# Learned estimates of DFT results for materials that may not exist (not first-principles results)

Compound; Symmetry; Method; Interband ε2 (3 eV)
tetragonal SrCu₄SbAs₂; P4/mmm, tetragonal; ML-DFT (r2SCAN); 9.9
cubic La₄Ir₇Ge₆; Im-3m, cubic; ML-DFT (r2SCAN); 19.1